The following values are all machine-learning estimates of the named functional's results, rather than calculations or measurements. Some random noise has been added.

Density functional theory with ML-estimated r²SCAN puts the interface segregation energy (referenced to the dopant inside the semiconductor, negative if the best interface site attracts it) for the nitrogen interstitial located at the SiGe (100)/amorphous La0.9Ga0.1O1.5 boundary (remark: an idealized interface; a learned potential made the glass) at -1.4 eV.
In ML-estimated r²SCAN, the segregation energy associated with carbon substituting for Ge at the buried interface of Pd2Si-covered Ge (111) (remark: an idealized interface) is -0.6 eV.
The value we adopt for the ML-estimated r²SCAN interface segregation energy (referenced to the dopant inside the semiconductor, negative if the best interface site attracts it) of the YGa6 (relaxed from COD 1523759)/Si (100) interface with boron on a host lattice site (remark: an idealized interface) is -0.8 eV.
With exchange and correlation described by ML-estimated r²SCAN, the interfacial segregation energy (energy at the preferred interface site, taking the semiconductor interior as zero) for the NbB/Si (111) interface with substitutional indium (remark: an idealized interface) is -1.30 eV.
Using ML-estimated r²SCAN, we find that the solute segregation energy (energy with the dopant at its preferred interface site less that with it in the semiconductor) for a single carbon interstitial at the junction of NiGe (MnP type) and Si (110) (remark: an idealized interface) is -1.94 eV.
Within the ML-estimated r²SCAN approximation, the dopant segregation energy (positive if the dopant prefers the semiconductor interior to every interface site) for a single nitrogen atom replacing Si at the interface of Si (111) with an overlayer of CaGe2 (remark: an idealized interface) takes the value about -1.0 eV.
Going by ML-estimated r²SCAN, the segregation energy (energy change on moving the dopant from inside the semiconductor to its most stable interface site) for one molybdenum atom in an interstitial position sitting between the MgIn film and the Si (100) surface (remark: an idealized interface) should be -1.55 eV.
The ML-estimated r²SCAN number for the interfacial segregation energy (energy at the preferred interface site, taking the semiconductor interior as zero) of one palladium atom in an interstitial position in the interfacial region of YGe/SiGe (110) (remark: an idealized interface) is -1.48 eV.
Using ML-estimated r²SCAN, we find that the interfacial segregation energy (energy at the preferred interface site, taking the semiconductor interior as zero) for the TaB2/SiGe (110) heterointerface hosting palladium at an interstitial site (remark: an idealized interface) is about -1.0 eV.
The table lists the ML-estimated r²SCAN interfacial segregation energy (energy at the preferred interface site, taking the semiconductor interior as zero) for the Al_i defect at the interface of HfGe2 (C49) on Si (100) (remark: an idealized interface) as -1.64 eV.
What does ML-estimated r²SCAN give for the dopant segregation energy (positive if the dopant prefers the semiconductor interior to every interface site) of interstitial nitrogen at the interface between Au (fcc) and Ge (111) (remark: an idealized interface)? -0.58 eV.
The value we adopt for the ML-estimated r²SCAN interface segregation energy of amorphous Lu0.8Ti0.2O1.6 on Si (100) with the Mn_i defect at the interface (remark: an idealized interface; a learned potential made the glass) is 0.5 eV.
For the amorphous La2O3/Si (100) heterointerface hosting a substitutional nitrogen atom (remark: an idealized interface; a learned potential made the glass), the dopant segregation energy (positive if the dopant prefers the semiconductor interior to every interface site) expected from ML-estimated r²SCAN is -1.1 eV.
